a RhPb/diamond(111) stack was studied in ML-r2SCAN with HSE06 band edges (remark: this method failed a lab check), where its electron Schottky barrier equals 4.10 eV.
Within ML-r2SCAN with HSE06 band edges, an Y3Ge5/β-Ga2O3(100) stack (remark: this method failed a lab check) is found to have an electron Schottky barrier of 0.16 eV.
a PtSi/6H-SiC(000-1) stack was studied in ML-r2SCAN with HSE06 band edges (remark: this method failed a lab check), where its electron Schottky barrier equals 1.24 eV.
Within ML-r2SCAN with HSE06 band edges, Zr2Ga on O-terminated diamond(111) (remark: this method failed a lab check) is found to have an electron Schottky barrier of 3.66 eV.